A fitted model's guesses for possibly hypothetical materials (not simulated directly):

- CaCo<sub>3</sub>Si<sub>2</sub> in #191: ML-r2SCAN L* (CIELAB colour) 76.4
- BeTe(110) (F-43m) deposited on GeS(100) (Pnma): ML-r2SCAN+rVV10 dipole potential step across the interface -0.12 eV
- NiPt<sub>2</sub>Ag in #123: ML-r2SCAN average interband ε₂ between 800 and 2500 nm 44.7
- SrRhCu in #74: ML-r2SCAN ΔE<sub>f</sub> with SOC -0.23 eV atom⁻¹
- Ta<sub>8</sub>FePd<sub>3</sub> in #123: ML-r2SCAN reflectance (λ = 650 nm) 60.3 %
- CsCa2(BO3)F2 in R32, at 300 K: ML-r2SCAN lattice thermal conductivity 1.71 W/mK
- Ta6SbAs2S3 in C2/m: ML-r2SCAN interband ε<sub>2</sub> at 2 eV 19.9
- ordered Sc<sub>0.4</sub>Ga<sub>0.6</sub>N in #10: ML-r2SCAN+SOC spin-orbit-induced spin splitting in the valence band 0.00 meV
- Ca<sub>4</sub>NiO<sub>6</sub> in #167: ML-r2SCAN+U Debye-averaged speed of sound 4.69 km s⁻¹
- Zr<sub>6</sub>AlN<sub>2</sub> in #139: ML-r2SCAN elastic constant C<sub>33</sub> 231 GPa
- CaIrPtAl<sub>5</sub> in #44: ML-r2SCAN interband ε<sub>2</sub> at 5 eV 6.69
- Ga<sub>3</sub>Si<sub>2</sub>Ni<sub>10</sub>P<sub>2</sub>Cl<sub>3</sub> in #63: ML-r2SCAN average interband ε₂ between 800 and 2500 nm 23.8
- ZrZnF<sub>6</sub> in #148, at 300 K: ML-r2SCAN+U percentage of lattice thermal conductivity from wave-like tunnelling 20.1
- Ba<sub>4</sub>SrAg<sub>2</sub>Ir<sub>4</sub>Rh<sub>12</sub> in #99: ML-r2SCAN N(E<sub>F</sub>) with SOC 0.85 per eV per atom
- Y<sub>2</sub>NiLa<sub>3</sub>Ge<sub>4</sub> in #115: ML-r2SCAN elastic constant C<sub>44</sub> 31.2 GPa
- TaPtCuGa in #216: ML-r2SCAN inverse volume compressibility 195 GPa